{"formula": "Ir (111)/berlinite-type AlPO4 (10−12)", "xc": "ML-r2SCAN+rVV10 with HSE06 band edges", "n-type barrier height [eV]": 3.35}
{"formula": "V2RaF12", "sg": "C2", "case": "(001) slab, from the bulk band edges", "xc": "ML-hybrid DFT (HSE06)", "IP [eV]": 11.60}
{"formula": "PdLiTlF5", "sg": "C2/c", "xc": "ML-DFT (r2SCAN)", "estimated bandgap energy [eV]": 0.76}
{"formula": "Fr3AuCl2F6", "sg": "C2/m", "xc": "ML-hybrid DFT (HSE06)", "estimated bandgap energy [eV]": 3.87}
{"formula": "Hf2Lu2Sr3SiO12", "sg": "I41/acd", "xc": "ML-hybrid DFT (HSE06)", "formation energy from the elements [eV/atom]": -3.41}
{"formula": "interface between Mg and AlGaN2 (0001)", "xc": "ML-r2SCAN with HSE06 band edges", "remark": "this method failed a lab check", "n-type barrier height [eV]": 1.17}
{"formula": "GaKGe2P4", "sg": "I-4", "case": "(100) slab", "xc": "ML-DFT (r2SCAN)", "surface energy per unit area [J/m2]": 0.51}
{"formula": "ordered V3Ge0.5Si0.5", "sg": "Pm-3", "xc": "ML-DFT (r2SCAN)", "formation energy from the elements [eV/atom]": -0.44}
{"formula": "Tb2GaAg3Te3Se3", "sg": "P21", "xc": "ML-DFT (r2SCAN)", "average LTC at room temperature excluding isotope scattering, from r2SCAN Boltzmann transport calculations [W/m-K]": 0.50}
{"formula": "AsMo5", "sg": "Cmmm", "xc": "ML-DFT (r2SCAN)", "intraband plasma frequency [eV]": 5.18}
{"formula": "AlIrO3", "sg": "P21", "case": "O migration by the vacancy mechanism, charge: -2, path: the easiest", "xc": "ML-HSE06 on a learned potential's paths", "E_mig [eV]": 2.27}
{"formula": "SrMgGa2Pt2O9", "sg": "Cc", "xc": "ML-r2SCAN0", "static relative permittivity": 10.6}
{"formula": "Zr3Tl2B4", "sg": "C2/m", "case": "(100) surface", "xc": "ML-RPBE", "hydrogen adsorption energy calculated with the RPBE functional [eV]": 0.05}
{"formula": "HgP2", "sg": "Pna21", "case": "interstitial hydrogen atom, under the most favorable growth conditions for the defect", "xc": "ML-r2SCAN with HSE06 band edges", "remark": "further charges may be stable", "defect formation energy with E_F halfway between the VBM and CBM [eV]": 1.48}
{"formula": "Y2MgS4", "sg": "Fd-3m", "case": "at 300 K", "xc": "ML-r2SCAN+rVV10", "lattice thermal conductivity κ_pure of isotopically pure material [W/m-K]": 8.6}
{"formula": "SrMnPbO3", "sg": "Amm2", "xc": "ML-r2SCAN+U", "remark": "without LO-TO splitting", "maximum zone-center phonon frequency (no LO-TO splitting) [cm^-1]": 565}
{"formula": "WHfSi", "sg": "Pnma", "case": "(102) slab", "xc": "ML-DFT (r2SCAN)", "surface energy per unit area [J/m2]": 2.69}
{"formula": "Pt5Fe2Mo", "sg": "Cmmm", "xc": "ML-DFT (r2SCAN)", "intraband plasma frequency [eV]": 3.41}
{"formula": "HgMgSe (50% Hg)–CdSe heterointerface, pseudomorphic on ZnTe(001)", "xc": "ML-HSE06+SOC", "remark": "this method failed a lab check", "conduction band discontinuity ΔE_c (positive if higher in the second layer) [eV]": 0.07}
{"formula": "AuInAs", "sg": "Pbca", "xc": "ML-DFT (r2SCAN)", "formation energy from the elements [eV/atom]": -0.18}
{"formula": "Ru2ZrSi2", "sg": "I4/mmm", "xc": "ML-r2SCAN+rVV10, from the Fermi surface", "mean plasma energy ħω_p [eV]": 5.10}
{"formula": "V3ZnAg3Te2O5", "sg": "Fmmm", "xc": "ML-r2SCAN+rVV10", "estimated bandgap energy [eV]": 0.00}
{"formula": "BaSnO3–KTaO3 heterointerface, pseudomorphic on BaHf0.75Ti0.25O3(001)", "xc": "an ML model of a dielectric-dependent hybrid+SOC", "remark": "this method failed a lab check", "conduction band discontinuity ΔE_c (positive if higher in the second layer) [eV]": 0.80}
{"formula": "Pt (111)/rock salt-type KCl (001)", "xc": "ML-r2SCAN+rVV10", "remark": "this method failed a lab check", "interfacial work of separation [J/m2]": 0.50}
{"formula": "Si2Te3I2", "sg": "P-4", "xc": "ML-r2SCAN+D4", "formation energy from the elements [eV/atom]": -0.18}
{"formula": "ZnRb2GeO4", "sg": "Pc", "case": "(010) slab", "xc": "ML-r2SCAN+rVV10", "IP [eV]": 4.53}
{"formula": "C7Na5NO5", "sg": "P-1", "xc": "ML-r2SCAN+rVV10", "formation energy from the elements [eV/atom]": -0.97}
{"formula": "hexagonal Si3N4 (11-20)/hexagonal MoTe2 (0001)", "xc": "ML-r2SCAN+rVV10 with HSE06 band edges", "valence band discontinuity ΔE_v (positive if higher in the film) [eV]": -1.67}
{"formula": "crystalline ReTa on amorphous ZrO2 with 7 O/nm² between them", "xc": "ML-DFT (r2SCAN)", "remark": "a learned potential made the glass", "unrelaxed work of separation [J/m2]": 3.09}
{"formula": "α-ZnAl2S4 (100)/cubic SnTe (100) interface", "xc": "ML-r2SCAN+rVV10", "remark": "this method failed a lab check", "interfacial work of separation [J/m2]": 0.45}
{"formula": "CuZn (110)/β-YF3-type YF3 (010)", "xc": "ML-r2SCAN+rVV10 with HSE06 band edges", "n-type barrier height [eV]": 3.90}
{"formula": "Sc2MgO", "sg": "R-3m", "case": "(21-31) surface", "xc": "ML-DFT (r2SCAN)", "surface energy per unit area [J/m2]": 1.12}